{"formula": "amorphous Ni54Sr23Ca23 oxide", "xc": "ML-r2SCAN", "remark": "a learned potential made the glass", "static dielectric constant": 12.6}
{"formula": "GaSb/In0.3125Al0.6875As0.75Sb0.25 on GaSb(001)", "xc": "ML-HSE06 + spin-orbit coupling", "remark": "this method failed a lab check", "hole barrier from the first layer into the second [eV]": 0.55}
{"formula": "In₀.₈₁₂₅Ga₀.₁₈₇₅As/Al₀.₈₇₅Ga₀.₁₂₅As₀.₉₃₇₅Sb₀.₀₆₂₅ on a (001) GaAs substrate", "xc": "ML-HSE06 + spin-orbit coupling", "remark": "this method failed a lab check", "electron barrier from the first layer into the second [eV]": 0.74}
{"formula": "YH₂Cl", "sg": "P6₃/m", "xc": "ML-r2SCAN+rVV10", "hole mass [m_e]": 0.39}
{"formula": "Mg6GaSiW", "sg": "P-3m1", "xc": "ML-HSE06", "estimated band gap [eV]": 0.00}
{"formula": "monoclinic CuAl(11-2)/hexagonal AlN(10-10) contact", "xc": "ML-r2SCAN+rVV10 with HSE06 band edges", "remark": "this method failed a lab check", "electron barrier [eV]": 2.75}
{"formula": "orthorhombic SrZrO₃(010) on top of orthorhombic YAlO₃(100)", "xc": "ML-r2SCAN+rVV10", "remark": "this method failed a lab check", "work of separation [J/m²]": 2.33}
{"formula": "ScNi₂Ga contact to 3C-SiC(001)", "xc": "ML-r2SCAN with HSE06 band edges", "remark": "this method failed a lab check", "electron barrier [eV]": 0.42}
{"formula": "Ti₃SnC₂", "sg": "P6₃/mmc", "case": "(20-21) facet", "xc": "ML-r2SCAN", "surface energy [J/m2]": 1.97}
{"formula": "interface between Ba(110) and N-ended Ti₃AlN(111)", "xc": "ML-r2SCAN+rVV10", "remark": "this method failed a lab check", "work of separation [J/m²]": 1.85}
{"formula": "BaSnNbN₃", "sg": "P2₁/c", "xc": "ML-r2SCAN+rVV10", "estimated band gap [eV]": 1.39}
{"formula": "trigonal Ag₂BaS₂(0001)/cubic NaBr(100) heterojunction", "xc": "ML-r2SCAN+rVV10 with HSE06 band edges", "valence offset (film less substrate) [eV]": 1.83}